Output of a DFT surrogate for materials that may not exist.

Lu2Sc4Se3S6 [P-1] was studied in ML-DFT-HSE06, where its electronic permittivity equals 6.5.
Within ML-DFT-r2SCAN, Sr6SmMgCN7 [P212121] is found to have a formation energy of -0.9 eV per atom.
Within an ML model of the study of adsorption in HSE06+D4 (starting from r²SCAN's structures), the (111) surface of Mn4Co2O [Fd-3m] is found to have an adsorption energy of OH by HSE06+D4 of -1.2 eV.
MgInGaAsPd2 [Pmmm] was studied in ML-DFT-PBEsol, where its bulk modulus equals 94 GPa.